formula  method  remark  n-type SBH [eV]
Pnma Co2Si(100) on Pnma NdRhO3(100)  ML-r2SCAN+rVV10 with HSE06 band edges  this method failed a lab check; 4f levels left out  1.0
ZrTe2 (0001)/cubic ZnS (100) interface  ML-r2SCAN+rVV10 with HSE06 band edges  this method failed a lab check  2.8
Ru (10-11)/rhombohedral GeTe (11-20) interface, fit 2  ML-r2SCAN+rVV10 with HSE06 band edges  this method failed a lab check  0.5
CoPt (100)/RuSi (110) interface  ML-r2SCAN+rVV10 with HSE06 band edges  this method failed a lab check  0.4
Mo (100)/HfSiO4 (110) interface  ML-r2SCAN+rVV10 with HSE06 band edges  this method failed a lab check  2.2
Nb4O5 (101)/monoclinic Al2O3 (100) interface  ML-r2SCAN+rVV10 with HSE06 band edges  this method failed a lab check  2.2
In (110)/K2SiF6 (111) interface  ML-r2SCAN+rVV10 with HSE06 band edges  this method failed a lab check  4.1
TaIr3 (100)/Ca2Si (001) interface  ML-r2SCAN+rVV10 with HSE06 band edges  this method failed a lab check  0.5
TbMg (100)/LaSb5O12 (10-14) interface  ML-r2SCAN+rVV10 with HSE06 band edges  this method failed a lab check; 4f levels left out  0.7
hexagonal Co (10-10)/Bi2S3 (100) interface  ML-r2SCAN+rVV10 with HSE06 band edges  this method failed a lab check  0.0
CrSb (10-11)/CdSiAs2 (110) interface  ML-r2SCAN+rVV10 with HSE06 band edges  this method failed a lab check  0.8
Pd3Sn (100)/SrAu2O4 (112) interface  ML-r2SCAN+rVV10 with HSE06 band edges  this method failed a lab check  1.4
LiTl (110)/hexagonal BN (0001) interface  ML-r2SCAN+rVV10 with HSE06 band edges  this method failed a lab check  2.0
Ac (111)/rhombohedral LaAlO3 (01-12) interface  ML-r2SCAN+rVV10 with HSE06 band edges  this method failed a lab check  1.5
NdPt2 (110)/Ba2NF (0001) interface  ML-r2SCAN+rVV10 with HSE06 band edges  this method failed a lab check; 4f levels left out  1.0
Ti2O (0001)/GaS (0001) interface  ML-r2SCAN+rVV10 with HSE06 band edges  this method failed a lab check  1.4